Estimates, from a fitted model

Columns: ML-estimated index of refraction; ML-estimated energy of formation [eV/atom]; ML-estimated point of fusion [K]; ML-estimated mean atomic volume [Å³]
ZnK₂H₄Br₄O₂ = 1.62, -1.36, 540, 21.0
Fe₁.₂₆Cr₀.₇₄O₃ = 2.54, -1.98, 1900, 10.29
Ca1.96Na0.04Mg0.01Al0.01SiO4 = 1.69, -3.42, 2100, 13.01
Ba₂K₂S₃O₁₂ = 1.59, -2.36, 1100, 14.99
AlIBr6 = 2.10, -0.71, 390, 35.0
Mg2Tl2S4Br4O15 = 1.69, -1.59, 770, 17.13
Pb₂Rb₃Cl₇ = 1.80, -1.71, 760, 32.7
Cr₃Mn₂O₁₂Rb₂ = 2.09, -1.98, 1100, 15.89